Estimates, from a fitted model

For each compound: ML-estimated ionisation energy [eV]; ML-estimated bulk modulus [GPa]; ML-estimated volume per atom [Å³/atom]; ML-estimated Debye temperature θ_D [kelvin]
Sr4Cd5SeS8 6.13, 55, 24, 257
O7 Sb2 Zr2 6.53, 87, 14.1, 389
Br1 H1 Hg1 7.05, 13.6, 23, 105
As1 Cu1 Te2 5.22, 44.7, 25, 204
C1 Ca2 I3 N2 Na1 6.05, 23.5, 27, 178
NbZnI2Br5 6.75, 12.0, 34, 124